{"formula": "TlAl3(BO3)4", "sg": "Cm", "xc": "ML-r²SCAN+rVV10", "bulk elastic modulus [GPa]": 184}
{"formula": "SmPd2Ga2", "sg": "I4/mmm", "xc": "ML-DFT-r2SCAN", "bulk elastic modulus [GPa]": 114}
{"formula": "ScNaTe2", "sg": "R-3m", "xc": "ML-r²SCAN+rVV10", "bulk elastic modulus [GPa]": 37.4}
{"formula": "Rh6Y2P", "sg": "Fm-3m", "xc": "ML-DFT-r2SCAN", "bulk elastic modulus [GPa]": 184}
{"formula": "VCrF4", "sg": "C2/m", "xc": "ML-r²SCAN+U", "bulk elastic modulus [GPa]": 70}
{"formula": "Bi2ZnBa", "sg": "Pnma", "xc": "ML-DFT-r2SCAN", "bulk elastic modulus [GPa]": 33.7}
{"formula": "ZnCo2La2", "sg": "Cmmm", "xc": "ML-DFT-r2SCAN", "bulk elastic modulus [GPa]": 56}
{"formula": "Ru5Sn2Be9Mg4Hf6", "sg": "R-3m", "xc": "ML-DFT-r2SCAN", "bulk elastic modulus [GPa]": 127}
{"formula": "SiSnS3", "sg": "P42/nmc", "xc": "ML-r²SCAN+rVV10", "bulk elastic modulus [GPa]": 24.4}
{"formula": "RhLa2Ge3", "sg": "Pmm2", "xc": "ML-DFT-r2SCAN", "bulk elastic modulus [GPa]": 87}
{"formula": "Bi4Sc4Y3GdTe4", "sg": "P4mm", "xc": "ML-r²SCAN+rVV10", "bulk elastic modulus [GPa]": 64}
{"formula": "Ta4Nb5V", "sg": "P4/mmm", "xc": "ML-DFT-r2SCAN", "bulk elastic modulus [GPa]": 176}